{"formula": "rhombohedral scandium niobium vanadium chloride Sc2Nb6VCl18", "sg": "R-3, rhombohedral", "case": "300 K", "xc": "ML-r2SCAN+U", "isochoric heat capacity per unit volume [MJ/(m³ K)]": 1.7}
{"formula": "rhombohedral TbH2Br", "sg": "R-3m, rhombohedral", "case": "300 K", "xc": "ML-r2SCAN+rVV10", "isochoric heat capacity per unit volume [MJ/(m³ K)]": 1.6}
{"formula": "triclinic strontium tungsten nitride Sr2WN3", "sg": "P-1, triclinic", "case": "300 K", "xc": "ML-r2SCAN", "isochoric heat capacity per unit volume [MJ/(m³ K)]": 1.9}
{"formula": "LaDyO3", "sg": "P3m1", "case": "at 300 K", "xc": "ML-r2SCAN+U", "isochoric heat capacity per unit volume [MJ/(m³ K)]": 2.3}
{"formula": "orthorhombic rubidium barium orthophosphate (RbBaPO4)", "sg": "Pnma, orthorhombic", "case": "300 K", "xc": "ML-r2SCAN", "isochoric heat capacity per unit volume [MJ/(m³ K)]": 1.9}
{"formula": "tetragonal thulium cadmium oxide Tm2CdO4", "sg": "P-4m2, tetragonal", "case": "300 K", "xc": "ML-r2SCAN", "isochoric heat capacity per unit volume [MJ/(m³ K)]": 2.4}
{"formula": "orthorhombic scandium aluminum gallium fluoride ScAlGa2F12", "sg": "Pbcm, orthorhombic", "case": "300 K", "xc": "ML-r2SCAN", "isochoric heat capacity per unit volume [MJ/(m³ K)]": 2.7}
{"formula": "monoclinic ordered Sr0.6Ca0.4Mg2O3", "sg": "C2/m, monoclinic", "case": "300 K", "xc": "ML-r2SCAN+U", "isochoric heat capacity per unit volume [MJ/(m³ K)]": 2.8}